Surrogate-model predictions

Within ML-DFT-HSE06, a Ca-for-Ga substitution complexed with an O interstitial in ZB gallium(III) arsenide is found to have a binding energy (positive if they attract) (Ca_Ga(-1) + O_i(0) → Ca_Ga–O_i(-1)) of 0.28 eV.

Within ML-estimated DFT-r2SCAN, interstitial N diffusion in tetragonal stannous oxide (q=+1) is found to have a migration barrier of 1.25 eV.

Within ML-estimated DFT-HSE06, a Cr interstitial complexed with a Fe interstitial in diamond cubic elemental silicon (#227) (remark: shallow levels aren't counted) is found to have a transition level above valence band (+1/0) of 1.03 eV.

A Ga-for-P substitution complexed with a P monovacancy in zinc-blende indium(III) phosphide (#216) was studied in surrogate DFT-HSE06, where its binding energy (positive if they attract) (Ga_P(-2) + v_P(+1) → Ga_P–v_P(-1)) equals 0.93 eV.

An In-for-Si substitution complexed with an O-for-C substitution in 4H-carborundum was studied in surrogate DFT-HSE06, where its binding energy (positive if they attract) (In_Si(-1) + O_C(+1) → In_Si–O_C(0)) equals 1.59 eV.

A Ca-for-Zr substitution complexed with a N-for-O substitution in monoclinic ordered Hf0.5Zr0.5O2 (#7) (alloy with ordered site occupancy) was studied in ML-DFT-HSE06 (remark: shallow levels aren't counted), where its transition level above valence band (0/-1) equals 2.25 eV.

Interstitial As diffusion in bulk 2H-tungsten(IV) selenide (q=-1) was studied in ML-estimated DFT-r2SCAN, where its migration barrier equals 1 eV.

A Cl-for-F substitution complexed with a Si-for-Ca substitution in fluorite calcium difluoride was studied in surrogate DFT-HSE06, where its binding energy (positive if they attract) (Cl_F(0) + Si_Ca(0) → Cl_F–Si_Ca(0)) equals 1.1 eV.

Within ML-predicted DFT-HSE06, a Li-for-Hf substitution complexed with a Co interstitial in monoclinic hafnium dioxide (#14) is found to have a binding energy (positive if they attract) (Li_Hf(-2) + Co_i(+2) → Li_Hf–Co_i(0)) of 3.37 eV.

A La-for-Ge substitution complexed with a Sc-for-Ge substitution in rutile germanium oxide was studied in ML-estimated DFT-HSE06, where its binding energy (positive if they attract) (Fermi level at the valence band's top) equals 0.99 eV.

Within surrogate DFT-HSE06, a Be-for-B substitution complexed with a Li-for-B substitution in cubic boron nitride is found to have a binding energy (positive if they attract) (Be_B(-1) + Li_B(0) → Be_B–Li_B(-1)) of 0.35 eV.

Within surrogate DFT-HSE06, Li on Si's site next to Y on Si's site in alpha-quartz SiO2 (P3221) is found to have a binding energy (positive if they attract) (Li_Si(0) + Y_Si(0) → Li_Si–Y_Si(0)) of 3.28 eV.

Within ML-estimated DFT-HSE06, Mo on Ga's site next to N on O's site in β-Ga2O3 (C2/m) is found to have a binding energy (positive if they attract) (Mo_Ga(+1) + N_O(-1) → Mo_Ga–N_O(0)) of 0.84 eV.

Within ML-predicted DFT-HSE06, a C-for-N substitution complexed with a Zn-for-Al substitution in wurtzite aluminium nitride (remark: shallow levels aren't counted) is found to have a transition level below conduction band (+3/+2) of 4.65 eV.

Within ML-DFT-HSE06, a S-on-W antisite defect complexed with a Ta-for-W substitution in 2H-tungsten disulphide is found to have a binding energy (positive if they attract) (between neutral defects) of 0.3 eV.

A Cd-for-Ti substitution complexed with a Sc-for-Ti substitution in tetragonal strontium titanium oxide was studied in ML-estimated DFT-HSE06, where its binding energy (positive if they attract) (Cd_Ti(0) + Sc_Ti(-1) + h⁺ → Cd_Ti–Sc_Ti(0)) equals 0.23 eV.

Interstitial Mn diffusion in β-trisilicon tetranitride (q=+1) was studied in ML-predicted DFT-HSE06, where its migration barrier equals 0.24 eV.

Within ML-DFT-HSE06, a Ge-for-Si substitution complexed with a Ta-for-Si substitution in orthorhombic disilicon dinitride oxide (#36) (remark: shallow levels aren't counted) is found to have a transition level above valence band (+1/-1) of 4.19 eV.

Within ML-estimated DFT-HSE06, a Ca-for-Ga substitution complexed with a Ca-for-In substitution in CuAu-type In0.5Ga0.5As (alloy with ordered site occupancy) (remark: shallow levels aren't counted) is found to have a transition level below conduction band (0/-1) of 0.56 eV.

Ga on C's site next to Ga on C's site in C (Fd-3m) was studied in ML-DFT-HSE06 (remark: shallow levels aren't counted), where its transition level above valence band (0/-1) equals 3.45 eV.

Within estimated DFT-HSE06, Ti on In's site next to W on In's site in bixbyite In2O3 (Ia-3) is found to have a binding energy (positive if they attract) (Ti_In(+1) + W_In(+3) → Ti_In–W_In(+4)) of -0.75 eV.

Within ML-estimated DFT-HSE06, a Ge-for-Zr substitution complexed with a Te-for-O substitution in monoclinic zirconium oxide (#14) (remark: shallow levels aren't counted) is found to have a transition level below conduction band (+4/+2) of 3.95 eV.

A Be-for-Si substitution complexed with a N-for-O substitution in zircon-type hafnium orthosilicate was studied in estimated DFT-HSE06, where its binding energy (positive if they attract) (between neutral defects) equals 2.74 eV.

Interstitial W diffusion in wurtzite beryllia (q=+2) was studied in ML-predicted DFT-r2SCAN, where its migration barrier equals 2.1 eV.